Properties predicted by machine learning for possibly hypothetical materials (not calculations)

## rhombohedral magnesium titanium trioxide (space group #148), praseodymium dopant on a magnesium site (Pr_Mg)
ML-DD-RSH-CAM results
remark: further charges may be stable; 4f levels left out
transition level above valence band (0/-1): 5.66 eV

## orthorhombic ordered MgAs₀.₅P₀.₅ (space group #19), phosphorus-site vacancy (V_P)
ML-DD-RSH-CAM results
remark: further charges may be stable
transition level above valence band (0/-1): 1.16 eV

## ScTaO4 (space group P2/c), Al on O's site
ML-DFT-HSE06 results
remark: further charges may be stable
transition level above valence band (0/-1): 4.38 eV

## SrMg2O3 (space group P21/m), Na on Mg's site
ML-DD-RSH-CAM results
remark: further charges may be stable
transition level above valence band (0/-1): 1.85 eV

## orthorhombic rhenium ditelluride (space group #58), fluorine dopant on a tellurium site (F_Te)
ML-DFT-HSE06 results
remark: further charges may be stable
transition level above valence band (0/-1): 0.52 eV

## monoclinic Pt₂SnS₆ (space group #12), hydrogen interstitial defect (Hᵢ)
ML-DD-RSH-CAM results
remark: further charges may be stable
transition level above valence band (0/-1): 1.76 eV

## tetragonal CsNaO (space group #139), sodium-site vacancy (V_Na)
ML-r²SCAN+rVV10 with HSE06 band edges results
remark: further charges may be stable
transition level above valence band (0/-1): 1.08 eV

## monoclinic Ca₁₁Al₁₄O₃₂ (space group #5), calcium antisite on the aluminum site (Ca_Al)
ML-r²SCAN with HSE06 band edges results
remark: further charges may be stable
transition level above valence band (0/-1): 2.04 eV

## tetragonal BaGe₂As₂ (space group #105), arsenic-site vacancy (V_As)
ML-DD-RSH-CAM results
remark: further charges may be stable
transition level above valence band (0/-1): 0.25 eV

## orthorhombic TaSiIrRuSe₇ (space group #31), selenium-site vacancy (V_Se)
ML-DFT-HSE06 results
remark: further charges may be stable
transition level above valence band (0/-1): 1.00 eV

## hexagonal caesium magnesium fluoride (space group #194), dysprosium dopant on a magnesium site (Dy_Mg)
ML-DD-RSH-CAM results
remark: further charges may be stable; 4f levels left out
transition level above valence band (0/-1): 9.34 eV

## orthorhombic Ba₂SnTe₂Se (space group #36), selenium-site vacancy (V_Se)
ML-r²SCAN+rVV10 with HSE06 band edges results
remark: further charges may be stable
transition level above valence band (0/-1): 1.39 eV

## monoclinic CsNaSi₆As₆ (space group #11), arsenic antisite on the cesium site (As_Cs)
ML-r²SCAN with HSE06 band edges results
remark: further charges may be stable
transition level above valence band (0/-1): 1.31 eV

## monoclinic Ba₂ZnO₃ (space group #15), yttrium dopant on an oxygen site (Y_O)
ML-r²SCAN with HSE06 band edges results
remark: further charges may be stable
transition level above valence band (0/-1): 3.24 eV

## monoclinic Li₄Ca₂MgSi₂N₆ (space group #12), carbon dopant on a nitrogen site (C_N)
ML-DFT-HSE06 results
remark: further charges may be stable
transition level above valence band (0/-1): 1.49 eV

## tetragonal Ba₂OTe (space group #129), thallium dopant on a barium site (Tl_Ba)
ML-r²SCAN+rVV10 with HSE06 band edges results
remark: further charges may be stable
transition level above valence band (0/-1): 0.94 eV

## orthorhombic silicon diarsenide (space group #55), oxygen dopant on an arsenic site (O_As)
ML-DFT-HSE06 results
remark: further charges may be stable
transition level above valence band (0/-1): 1.02 eV

## ScAsO4 (space group I41/amd), Rh on As's site
ML-r²SCAN with HSE06 band edges results
remark: further charges may be stable
transition level above valence band (0/-1): 3.18 eV

## orthorhombic Ca₂ZrO₄ (space group #55), niobium dopant on a zirconium site (Nb_Zr)
ML-DFT-HSE06 results
remark: further charges may be stable
transition level above valence band (0/-1): 5.13 eV

## ZnWO4 (space group P2/c), Nb on W's site
ML-DFT-HSE06 results
remark: further charges may be stable
transition level above valence band (0/-1): 0.80 eV

## triclinic FeP₃ (space group #2), phosphorus self-interstitial (Pᵢ)
ML-DFT-HSE06 results
remark: further charges may be stable
transition level above valence band (0/-1): 1.43 eV

## Sr3SnO (space group Pnma), Ag on Sr's site
ML-DFT-HSE06 results
remark: further charges may be stable
transition level above valence band (0/-1): 0.00 eV

## monoclinic Cu₂HfSe₃ (space group #12), copper-site vacancy (V_Cu)
ML-r²SCAN with HSE06 band edges results
remark: further charges may be stable
transition level above valence band (0/-1): 0.00 eV

## monoclinic KVO₂(IO₃)₂ (space group #14), vanadium-site vacancy (v_V)
ML-DFT-HSE06 results
remark: further charges may be stable
transition level above valence band (0/-1): 2.05 eV

## tetragonal MgMn₂S₄ (space group #141), sulfur-site vacancy (V_S)
ML-r²SCAN+rVV10 with HSE06 band edges results
remark: further charges may be stable
transition level above valence band (0/-1): 1.37 eV

## KNaLaNbO5 (space group P4/nmm), Cr on Nb's site
ML-DD-RSH-CAM results
remark: further charges may be stable
transition level above valence band (0/-1): 3.07 eV

## triclinic KSbBrF₃ (space group #2), bromine self-interstitial (Brᵢ)
ML-r²SCAN with HSE06 band edges results
remark: further charges may be stable
transition level above valence band (0/-1): 1.72 eV

## rhombohedral SrHfN₂ (space group #166), nitrogen antisite on the strontium site (N_Sr)
ML-r²SCAN with HSE06 band edges results
remark: further charges may be stable
transition level above valence band (0/-1): 0.58 eV

## monoclinic calcium pentafluoroaluminate (space group #15), magnesium dopant on an aluminum site (Mg_Al)
ML-DFT-HSE06 results
remark: further charges may be stable
transition level above valence band (0/-1): 1.74 eV

## monoclinic LiCa₂ReN₄ (space group #11), nitrogen self-interstitial (Nᵢ)
ML-DFT-HSE06 results
remark: further charges may be stable
transition level above valence band (0/-1): 2.22 eV

## monoclinic GdRuO₄ (space group #15), nitrogen dopant on an oxygen site (N_O)
ML-DFT-HSE06 results
remark: further charges may be stable
transition level above valence band (0/-1): 1.57 eV

## cubic LiMg₆ScO₈ (space group #225), lithium antisite on the magnesium site (Li_Mg)
ML-DFT-HSE06 results
remark: further charges may be stable
transition level above valence band (0/-1): 0.47 eV